Approximate values from a learned model for possibly hypothetical materials

ZrO [C2/m, no. 12] by ML-r²SCAN => bulk modulus 182 GPa
In0.25Ga0.75As0.125P0.875/AlAs on a (001) GaAs substrate by ML-HSE06 with spin–orbit coupling (remark: this method failed a lab check) => electron barrier from the first layer into the second -0.13 eV
amorphous As46Al42Ti12 oxide by an ML model of a learned potential => density 3.36 g/cm³
Ca4Bi2Te [I-42d, no. 122] by ML-r²SCAN and r²SCAN+rVV10 => static dielectric constant 19.1
cubic Pt(100)/cubic Bi4Ge3O12(110) interface by ML-r²SCAN+rVV10 with HSE06 band edges (remark: this method failed a lab check) => electron barrier 2.45 eV
Pt2CoGe2 [C2/m], Co and Ge on each other's sites, charge: 0 by ML-r²SCAN => energy to exchange two nearby atoms 1.31 eV
a-Ca2Y2O5 in contact with WS2 monolayer by ML-r²SCAN with hybrid band edges (remark: a learned potential made the glass; this method failed a lab check) => electron barrier 3.06 eV
RbAcO2 [R-3m] by ML-r²SCAN => hole mass 2.18 m_e
cubic TlCl(110)/hexagonal K3P(0001) interface by ML-r²SCAN+rVV10 with HSE06 band edges => valence offset (film less substrate) -2.04 eV
Ti2AlC on Ge(110) by ML-r²SCAN => interface energy -0.22 J/m²
LaOTe [Cmce], (100) surface, from the bulk band edges by ML-r²SCAN => ionization energy 4.81 eV
Mn [Fm-3m, no. 225], dilute-limit Ca incorporation by ML-r²SCAN => heat of solution from its element 1.98 eV
Ir2NiSi [I4/mcm, no. 140] by ML-r²SCAN => formation energy -0.42 eV per atom
Sc2PdCa [P2_1/m, no. 11] by ML-r²SCAN => formation energy -0.41 eV per atom
HfS2 [P6_3/mmc, no. 194], N_{S} defect by ML-r²SCAN+rVV10 with HSE06 band edges (remark: further charges may be stable) => transition level above valence band (0/-1) 0.08 eV
β-Ga1.5Al0.5O3/β-Al1.25In0.25Ga0.5O3 on a (010) β-Al1.5In0.25Ga0.25O3 substrate by an ML model of a dielectric-dependent hybrid with spin–orbit coupling (remark: this method failed a lab check) => electron barrier from the first layer into the second 0.23 eV
amorphous B64Ga24Zn12 oxide by ML-r²SCAN+rVV10 (remark: a learned potential made the glass) => formation energy -2.28 eV/atom
CsLi6TaO6 [Pm, no. 6] by ML-HSE06 (remark: without LO-TO splitting) => highest zone-center phonon 775 cm⁻¹
trigonal NiTe2(0001)/monoclinic ZnSiO3(110) interface by ML-r²SCAN+rVV10 with HSE06 band edges (remark: this method failed a lab check) => electron barrier 1.76 eV
Sc [P6_3/mmc, no. 194], dilute-limit As incorporation by ML-r²SCAN => heat of solution from its element -2.27 eV
Si12S88 glass by ML-r²SCAN+rVV10 (remark: a learned potential made the glass) => formation energy -0.18 eV/atom
Fe5Si3 [Pbam, no. 55] by ML-r²SCAN => plasma frequency 2.02 eV
SrCu6Si2 [P4/mmm, no. 123], neutral V_{Cu} defect, Cu-rich growth conditions by ML-r²SCAN => formation energy 0.81 eV
Ta(100)/SnSe monolayer contact by ML-r²SCAN+rVV10 => unrelaxed work of separation 4.63 J/m²